Zr2Pd2Zn intermetallic (P4/mbm), (112) surface
functional: ML-r2SCAN meta-GGA
work function: 3.92 eV

ordered Ga0.875Al0.125P (F-43m), Fe-on-Ga substitution
functional: ML-r2SCAN with HSE06 band edges
remark: further charges may be stable
acceptor ionization energy (0/−): 0.98 eV

P-4m2 Ga2AsP(112) [zincblende (110)] on C2/m In2Ge2O7(110)
functional: ML-r2SCAN+rVV10
remark: this method failed a lab check
interfacial work of separation: 1.13 J/m²

HgCr2Se3S (Imm2), S on Cr's site, in the growth that favours it most
functional: ML-r2SCAN+rVV10 with HSE06 band edges
remark: further charges may be stable
formation energy (EF = Eg/2): 2.53 eV

ZrTi10Mn12V intermetallic (Immm)
functional: ML-r2SCAN meta-GGA
bulk modulus: 87 GPa

Hf5Ga3/AlAs(001) Schottky junction
functional: ML-r2SCAN meta-GGA
interface energy: 0.35 J/m²

ZnAlPSe (R3m), P on Se's site
functional: an ML model of the study of a defect (r2SCAN+rVV10, against HSE06's band edges, with one trapped carrier's self-interaction removed)
remark: further charges may be stable
defect formation enthalpy at mid-gap EF under the growth conditions most favourable to the defect: 0.07 eV

Mg6GeO8 (Fm-3m)
functional: ML-r2SCAN meta-GGA
remark: without LO-TO splitting
top zone-centre optical mode: 637 cm⁻¹

Sc4C7 (scandium carbide) (P2_1/c)
functional: ML-r2SCAN meta-GGA
predicted electronic band gap: 0.07 eV

TiSe homobilayer
functional: ML-r2SCAN+rVV10
remark: this method failed a lab check
work of adhesion: 0.436 J/m²

Zn2PN3(100)/cubic GaN(110) interface
functional: ML-r2SCAN+rVV10 with HSE06 band edges
valence band offset (film relative to the substrate): -0.18 eV

ordered Ga0.75Al0.25N (P-43m), Y-on-Al substitution
functional: ML-DD-RSH-CAM
remark: further charges may be stable
acceptor ionization energy (0/−): 4.74 eV

CaReN3 (calcium rhenium nitride) (C2/c)
functional: ML-r2SCAN meta-GGA
effective mass of holes: 3.3 m_0

ordered MgTi0.5Zr0.5N2 (R-3m)
functional: ML-DD-r2SCANH with spin-orbit coupling
predicted electronic band gap: 1.63 eV

BaHf4N6 (barium hafnium nitride) (P2_1/m)
functional: ML-r2SCAN meta-GGA
bulk modulus: 152 GPa

Pd2B/c-BN(110) Schottky junction
functional: ML-r2SCAN with HSE06 band edges
remark: this method failed a lab check
n-SBH: 2.55 eV